amorphous In20La11Se69 was studied in ML-r²SCAN with HSE06's shift (remark: a learned potential made the glass; this method failed a lab check), where its estimated optical band gap (Tauc) equals 1.6 eV.

C$_{17}$H$_{14}$O$_2$ in Cc was studied in ML-r²SCAN+rVV10, where its electron effective mass equals 7 m_e.

Within ML-r²SCAN+rVV10, glassy As$_{0.27}$Sb$_{0.38}$S$_{0.35}$ (remark: a learned potential made the glass) is found to have an E of 24 GPa.

Within ML-r²SCAN+rVV10, glassy SiAlBO$_x$N$_y$ (Si:Al:B = 71:17:12, O:N = 25:75) (remark: a learned potential made the glass) is found to have a formation energy per atom (E$_{form}$) of -1.5 eV per atom.